Properties predicted by machine learning for known or invented materials (not first-principles results):

Compound	Symmetry	Method	Zero-point energy correction [meV/atom]
I₄PbSn	P-4n2, tetragonal	ML-r2SCAN+rVV10	12.2
Al₁₄Cu₃Se₂₄	Cm, monoclinic	ML-r²SCAN	35.6
Nb₂O₇V₂	C2/c, monoclinic	ML-r2SCAN+U	68.9
Cu₂La	P6/mmm, hexagonal	ML-r²SCAN	20.9
VSc2O4	Fd-3m	ML-r2SCAN+U	67.6
GaO₄Ru	P2₁/c, monoclinic	ML-r²SCAN	73.1
HfZr24Bi3P9	Pmmn	ML-r²SCAN	34.1
Ca2Ho(BO3)2Cl	P21/m	ML-r²SCAN	84
CdCl₂Cu₃H₆O₆	R-3m, rhombohedral	ML-r²SCAN	141
CrGaO₄Pd	P2₁/c, monoclinic	ML-r2SCAN+U	71.5
AlBaFGe	P4/nmm, tetragonal	ML-r²SCAN	33.3
Bi₂CaO₄	P1, triclinic	ML-r²SCAN	49.5
Cd₂K₄O₁₀Si₃	C2/c, monoclinic	ML-r²SCAN	69.8
GeIrRu₃SnZn₂	Cmmm, orthorhombic	ML-r²SCAN	30.2
BiLaNb₈O₁₂	P321, trigonal	ML-r²SCAN	62.0
As₄Si₃	P-43m, cubic	ML-r2SCAN+rVV10	44.1
B₂S₂Se	I4₁md, tetragonal	ML-r²SCAN	76
Li₂O₄Te	P-1, triclinic	ML-r²SCAN	75
Al₅Cu₁₅GePt₃	P2/c, monoclinic	ML-r²SCAN	32.7
Ba₂CrF₆	P-1, triclinic	ML-r2SCAN+U	39.1
AgAlTe₂	I-42d, tetragonal	ML-r2SCAN+rVV10	26.6
PtSbTe	P2₁3, cubic	ML-r²SCAN	21.7
SiTa	C2/m, monoclinic	ML-r²SCAN	44.7
Cu₅FTe₂	P2₁/c, monoclinic	ML-r2SCAN+rVV10	25.1